Rough figures, taken from calculations and perturbed at random.

The approximate r2SCAN (VASP, relaxed) number for the segregation energy relative to the bulk of sample 1 of the contact of amorphous Zr0.50Si0.50 on silicon with Si replaced by As at plane 4, site 1 (4 Si neighbours) is about -0.2 eV.
Note on antimony substituted for silicon at site 2 (next to 2 Ge and 2 Si) in atomic plane 2 of wide sample 7 of an amorphous Ti0.50(Si,Ge)0.50 contact on Si0.5Ge0.5: segregation energy relative to the bulk with approximate r2SCAN (VASP, relaxed) is -0.82 eV.
When Se for Si in the film (site 6, with 4 Ti and 2 Si as neighbours) at a contact of amorphous Ti0.50Si0.50 on Si, wide sample 5 is treated with approximate r2SCAN (VASP, relaxed), the segregation energy relative to the bulk is -2.1 eV.
[approximate HSE06 + SOC] The segregation energy relative to the bulk for B substituting for Si on the film side of the interface between Si and amorphous Ti0.50Si0.50 (sample 1, site 5, coordinated by 5 Ti and 3 Si) is -0.43 eV.
With the approximate r2SCAN (VASP, relaxed) functional, the segregation energy relative to the bulk for Ga_Ge at the a-Ti0.33(Si,Ge)0.67/Si0.5Ge0.5 interface (layer 1, site 3, neighbors: 1 Ti + 2 Ge + 1 Si, sample 2) works out to -0.08 eV.
Entry for the Si/amorphous Co0.50Si0.50 interface (sample 1) with In in place of Si at site 2 of layer 1 (neighboring atoms: 3 Co and 4 Si): approximate r2SCAN (VASP, unrelaxed, k points: 4, spin orbit: False) segregation energy relative to the bulk = about -0.2 eV.
Applied to sample 14 of the contact of amorphous Ti0.50Si0.50 on silicon with Si replaced by P at plane 3, site 1 (4 Si neighbours), approximate HSE06 + SOC gives the segregation energy relative to the bulk as -0.6 eV.
For In_Ge at the a-Ti0.33(Si,Ge)0.67/Si0.5Ge0.5 interface (layer 1, site 3, neighbors: 1 Ti + 2 Ge + 1 Si, sample 2), the segregation energy relative to the bulk expected from approximate HSE06 + SOC is -1.28 eV.
The predicted segregation energy relative to the bulk for sample 2 of the contact of amorphous Co0.50Si0.50 on silicon with Si replaced by P at plane 2, site 1 (4 Si neighbours), using approximate HSE06 (VASP, unrelaxed, k points: 2, spin: True), is -1.1 eV.
The segregation energy relative to the bulk for the Si/amorphous Ti0.50Si0.50 interface (sample 4) with Al in place of Si at site 4 of layer 2 (neighboring atoms: 1 Ti and 4 Si), according to approximate r2SCAN (VASP, relaxed, force limit: 0.01), is about -1.1 eV.
The predicted segregation energy relative to the bulk for the Si/amorphous Ti0.62Si0.38 interface (sample 1) with C in place of Si at site 3 of layer 2 (neighboring atoms: 1 Ti and 4 Si), using approximate HSE06 + SOC, is 0.0 eV.
At the approximate HSE06 + SOC level, the segregation energy relative to the bulk for sample 2 of the contact of amorphous Ti0.33Si0.67 on silicon with Si replaced by Ga at plane 3, site 4 (4 Si neighbours) is -0.55 eV.
With approximate HSE06 (Ansatz, unrelaxed), the segregation energy relative to the bulk for the B-on-Si defect in atomic layer 4 (site 1, next to 4 Si atoms) of the Si/amorphous Ti0.50Si0.50 junction, wide sample 1 is -0.98 eV.
